Output of a DFT surrogate for known or invented materials (not first-principles results)

According to ML-r²SCAN+rVV10, amorphous In$_{0.53}$Ga$_{0.2}$Sn$_{0.15}$Mg$_{0.12}$O$_x$ (remark: a learned potential made the glass) has a density of 6.24 g/cc. At the ML-r²SCAN+rVV10 level, amorphous Te$_{0.74}$Pb$_{0.16}$Zr$_{0.1}$O$_x$ (remark: a learned potential made the glass) shows a density of 5.92 g/cc. At the ML-r²SCAN+rVV10 level, amorphous Ge$_{0.51}$Sb$_{0.44}$Se$_{0.05}$ (remark: a learned potential made the glass) shows a density of 5.70 g/cc. At the ML-r²SCAN+rVV10 level, amorphous Ge$_{0.54}$As$_{0.23}$Se$_{0.23}$ (remark: a learned potential made the glass) shows a density of 4.97 g/cc. According to ML-r²SCAN+rVV10, amorphous Bi50Lu28La22 oxide (remark: a learned potential made the glass) has a density of 8.00 g/cc. At the ML-r²SCAN+rVV10 level, amorphous zirconium aluminum hafnium oxynitride (Zr$_{0.67}$Al$_{0.23}$Hf$_{0.1}$O$_{0.754}$N$_{0.754}$) (remark: a learned potential made the glass) shows a density of 5.63 g/cc. According to ML-r²SCAN+rVV10, amorphous Y57Ti31La12 oxide (remark: a learned potential made the glass) has a density of 5.01 g/cc. At the ML-r²SCAN+rVV10 level, amorphous As$_{0.44}$Ge$_{0.35}$Ga$_{0.21}$ (remark: a learned potential made the glass) shows a density of 5.19 g/cc.